Note: every value here is a machine-learned estimate of the named method's result; none was calculated or measured. Some random noise has been added.

Within the surrogate HSE06 approximation, the binding energy (positive if they attract) (between neutral defects) for La on Ge's site next to interstitial Fe in diamond-cubic Ge (Fd-3m) takes the value about 2.3 eV.
With exchange and correlation described by surrogate r2SCAN, the segregation energy per atom (most stable interface position minus a position inside the semiconductor) for substitutional Se on the Si site at the NiSi/SiGe(110) interface (remark: an idealized interface) is about -1.5 eV.
Estimated interfacial dopant segregation energy for a single Sc interstitial at the Ta2AlC (MAX phase)/Si(001) interface (remark: an idealized interface) (surrogate r2SCAN): -1.9 eV.
With exchange and correlation described by surrogate r2SCAN, the best-site segregation energy (interface minus semiconductor interior) for B on the Si sublattice at an interface site in the ZrVSi/Si(110) stack (remark: an idealized interface) is about -1.1 eV.
The short answer is that the surrogate HSE06 E_bind (positive if bound) for neutral defects for the Ti_Si–Ag_i center in Si is 2.1 eV.
Note that the surrogate HSE06 binding energy (positive if they attract) (between neutral defects) for La on W's site next to interstitial Sc in 2H-WSe2 (P63/mmc) is 2.2 eV.
For a pair made of a Hf interstitial defect and substitutional Ta in Ge (germanium), the surrogate HSE06 pair binding energy for neutral defects (> 0 is attractive) is 1.55 eV.
If you need the dopant segregation energy (best interface site relative to the semiconductor interior, negative if the interface is preferred) for the a-Ca0.8Ge0.2O1.2/SiGe(001) heterointerface hosting one Hf atom in an interstitial position (remark: an idealized interface; a learned potential made the glass), surrogate r2SCAN gives -3.91 eV.
The table lists the surrogate r2SCAN dopant segregation energy for the Cr interstitial sitting between the Nb3Ge film and the Si(111) surface (remark: an idealized interface) as -2.40 eV.
Going by surrogate HSE06, the binding energy (energy released when two neutral defects form a neutral pair) for F substituting for Mo in the first coordination shell of an added Zn atom on top of the layer in 1L-MoTe2 should be about 3.1 eV.
For the Ba–vacancy pair (V_Ge–Ba_Ge) in diamond-cubic germanium (Fd-3m), the E_bind (energy cost of separating the pair) for neutral defects expected from surrogate HSE06 is 2.8 eV.
Property: binding energy Eb (neutral pair from neutral constituents, positive = bound); system: the Al_Mo-Br_S complex in 2H-MoS₂; surrogate HSE06 value: 1.6 eV.
The table lists the surrogate r2SCAN dopant segregation energy (positive if the dopant prefers the semiconductor interior to every interface site) for the N interstitial at the interface of Si(111) with an overlayer of Mg (remark: an idealized interface) as -3.1 eV.
Applied to the Ti(0001)-on-HfC(001) (rock salt type) interface carrying P impurities at 1.2e15 cm⁻² (remark: not checked against measurements), surrogate r2SCAN gives the relaxed film-substrate work of separation as 1.48 J m⁻².
